Predictions of a model fitted to DFT (not simulated directly).

NiTa3(PO4)6 (P1, No. 1) by ML-HSE → predicted band gap 2.2 eV